Learned estimates of DFT results for possibly hypothetical materials (not calculations)

Al$_{3}$Be$_{6}$CrMo$_{4}$Pt$_{9}$ (P-1)
functional: ML-r2SCAN
ΔE$_{f}$: -0.60 eV per atom

Pt$_{3}$Sn(111) coating on rock salt-structured BaO(110)
functional: ML-r2SCAN+rVV10 with HSE06 band edges
n-type SBH: 1.20 eV

Ga$_{5}$Nd$_{3}$O$_{14}$Si (P3)
functional: ML-r2SCAN
static dielectric constant κ: 23.1

amorphous Sn8Bi80S7Se5
functional: ML-r2SCAN with HSE06's shift
remark: a learned potential made the glass; this method failed a lab check
predicted E$_{Tauc}$: 0.64 eV